Surrogate-model predictions

Within surrogate HSE06 hybrid DFT, the silicon-vacancy pair (Si_{O}–V_{Si}) in Si2N2O (Cmc21, orthorhombic) (remark: shallow levels aren't counted) is found to have an ε(3+/2+) − Ev of 1.33 eV.
The carbon-strontium pair (C_{S}–Sr_{Mo}) in 2H-MoS2 (P63/mmc, hexagonal) was studied in surrogate HSE06 hybrid DFT (remark: shallow levels aren't counted), where its ε(0/−) − Ev equals 0.65 eV.
Within ML-HSE06 hybrid DFT, the copper-phosphorus pair (Cu_{Y}–P_{Y}) in cubic Y2O3 (remark: shallow levels aren't counted) is found to have an ε(2−/4−) − Ev of 5.17 eV.
The beryllium-nitrogen pair (Be_{i}–N_{i}) in GaN was studied in ML-predicted HSE06 hybrid DFT (remark: shallow levels aren't counted), where its ε(2+/+) − Ev equals 0.95 eV.